Machine-learning estimates for possibly hypothetical materials

ML GaS on a VN(100) electrode | ML-r²SCAN+rVV10 | ideal work of separation (unrelaxed): 0.5 J m⁻²
CuNi2Pt (110) surface (P4/mmm) | ML-r²SCAN | surface energy γ: 2.1 J m⁻²
Heusler Fe2VAl | ML-r²SCAN, quasi-harmonic to first order | r2SCAN-calculated average linear thermal expansivity at T = 300 K: 6 10⁻⁶/K
interface of PbZrO3 with Ca0.5Sr0.5ZrO3, pseudomorphic on SrTiO3(001) | an ML model of a dielectric-dependent hybrid+SOC (remark: this method failed a lab check) | ΔEv (PbZrO3 relative to Sr0.5Ca0.5ZrO3): 1.3 eV
CaZnS2 (Cmc2_1) | ML-r²SCAN and r²SCAN+rVV10 | optical dielectric constant: 5.2
Li6VBiClO7 (C2) | ML-r²SCAN | formation energy: -2.1 eV/atom
interface of AgTaO3 with Bi0.5La0.5LuO3, pseudomorphic on AgNbO3(001) | an ML model of a dielectric-dependent hybrid+SOC (remark: this method failed a lab check) | ΔEc (La0.5Bi0.5LuO3 relative to AgTaO3): 1.1 eV
HgMnAs4O12 (P-31m) | ML-HSE | estimated band gap: 2.3 eV